Machine-learning estimates, not calculations

## alpha-quartz SiO2, substitutional Be on the Si site directly beside one Ba atom in place of a host Si atom
ML-estimated HSE06 results
binding energy (positive if they attract) (Ba_Si(0) + Be_Si(-1) → Ba_Si–Be_Si(-1)): 3.09 eV

## monoclinic ZrO2, C on Zr's site next to Cl on O's site
ML-predicted HSE06 results
remark: shallow levels aren't counted
charge transition level (+1/-1) below the conduction band minimum: 1.16 eV

## HfO2 (Pca21), substitutional Lu on the Hf sublattice beside Hf at an O site
surrogate HSE06 results
energy lowering upon pairing, Hf_O(0) + Lu_Hf(-1) → Hf_O–Lu_Hf(-1): 0.33 eV

## 4H-SiC, S on Si's site next to interstitial Cr
ML-estimated HSE06 results
remark: shallow levels aren't counted
+3/+2 level relative to the VBM: 0.55 eV

## germanium, complex of one K atom in an interstitial position and Ge at an interstitial site at nearest-neighbour separation
ML-HSE06 results
remark: shallow levels aren't counted
+3/+1 charge-state transition energy above the VBM: 0.11 eV

## CaF2 (Fm-3m), +2 state of the interstitial Sn atom, fluorite-type
estimated r2SCAN results
kinetic barrier to long-range diffusion: 1.84 eV

## sinoite (Si2N2O), complex of the N_O substitutional defect and one Mn atom in an interstitial position at nearest-neighbour separation
surrogate HSE06 results
remark: shallow levels aren't counted
energy of the 0/-1 transition above the valence band top: 5.16 eV

## corundum (Al2O3), Li at an Al site paired with a Mn_i interstitial
ML-HSE06 results
remark: shallow levels aren't counted
E(+3/+2) − E_VBM: 0.83 eV

## diamond, Mn_C + V_C complex in the -2 charge state
estimated r2SCAN results
diffusion barrier: 7.22 eV

## hafnon, HfSiO4, nearest-neighbor pair of a W_Si substitution and a Cl_O substitution
estimated HSE06 results
remark: shallow levels aren't counted
thermodynamic charge transition level (+3/+2) from the valence band: 3.04 eV

## h-BN (P63/mmc), Cl_N-F_i pair
estimated HSE06 results
charge-neutral pair binding energy: 5.19 eV

## zinc-blende InP (F-43m), vacancy of P next to interstitial Mn
estimated HSE06 results
binding energy, neutral complex from neutral partners: 1.65 eV

## wurtzite GaN (P63mc), N at a site normally held by Ga and the Sc_Ga substitutional defect on neighbouring sites
estimated HSE06 results
binding energy (positive if they attract) (Fermi level at mid-gap): 0.46 eV

## zircon, ZrSiO4, Al occupying one Si site and one Y atom in place of a host Zr atom side by side
ML-predicted HSE06 results
binding energy (positive if they attract) (Al_Si(+1) + Y_Zr(0) → Al_Si–Y_Zr(+1)): 0.38 eV

## wurtzite ZnO, N on O's site next to S on O's site
estimated HSE06 results
fixed-charge binding energy (q = +1): 0.74 eV

## MgO (Fm-3m), complex of one Re atom in place of a host Mg atom and a single Mg atom replacing O at nearest-neighbour separation
ML-HSE06 results
remark: shallow levels aren't counted
transition level above valence band (+1/0): 4.12 eV

## CuAu-I ordered InGaAs2 (P-4m2), complex of substitutional F on the As sublattice and Te replacing an As atom, an ordered alloy
ML-estimated HSE06 results
remark: shallow levels aren't counted
position of the +3/+1 level above the VBM: 0.09 eV

## alpha-BeO, interstitial H atom paired with one Sc atom in place of a host Be atom at nearest-neighbour distance
ML-HSE06 results
remark: shallow levels aren't counted
+2/0 ionization level above the VBM: 4.17 eV

## rutile GeO2, carbon atom at an interstitial site beside gallium substituting for germanium
ML-predicted HSE06 results
remark: shallow levels aren't counted
+1/0 level, VBM-referenced: 2.57 eV

## Ru (P63/mmc), P_Ru-V_Ru pair, hcp
surrogate r2SCAN results
kinetic barrier to long-range diffusion: 1.71 eV

## zinc-blende GaAs (F-43m), 1NN complex of a single P atom replacing As with O substituting for As
surrogate HSE06 results
remark: shallow levels aren't counted
transition level above valence band (+1/-1): 0.89 eV

## wurtzite AlN (P63mc), K_i interstitial beside substitutional B on the Al sublattice
ML-predicted HSE06 results
pair binding energy at total charge +1: 0.49 eV

## Ta, Sr_Ta–V_Ta complex, bcc
ML-r2SCAN results
diffusion barrier: 1.26 eV

## β-Si3N4, Sc on Si's site next to Zr on Si's site
estimated HSE06 results
binding energy in the neutral charge state: 0.15 eV

## crystalline InGaZnO4, with Ga and Zn ordered in rows, Si on Zn's site next to a vacancy of In
ML-predicted HSE06 results
neutral complex dissociation energy: 4.88 eV

## β-Ga2O3, Lu_Ga-O_i pair
ML-estimated HSE06 results
neutral binding energy: 0.42 eV

## rutile TiO2 (P42/mnm), Mg on Ti's site next to P on O's site
ML-predicted HSE06 results
fixed-charge binding energy (q = +3): 1.01 eV

## diamond cubic Si (Fd-3m), Ti substituting for Si paired with a Co atom at an interstitial site
ML-estimated HSE06 results
charge-conserving binding energy for Ti_Si(0) + Co_i(+1) → Ti_Si–Co_i(+1): 0.25 eV

## bixbyite In2O3, S on O's site next to Sn on In's site
ML-estimated HSE06 results
remark: shallow levels aren't counted
energy of the +5/+3 transition above the valence band top: 0.52 eV

## CdTe, diffusing Si interstitials [+4], zinc-blende
estimated HSE06 results
migration enthalpy: 1.38 eV

## zinc-blende AlAs, Na_Al-Ni_i complex
estimated HSE06 results
remark: shallow levels aren't counted
ε(+1/0) − E_V: 0.09 eV

## HfZrO4 (Pc), As-on-Hf substitution immediately neighbouring a single Ga atom replacing Hf, an ordered alloy
estimated HSE06 results
energy released by the reaction As_Hf(+1) + Ga_Hf(-1) → As_Hf–Ga_Hf(0): 0.52 eV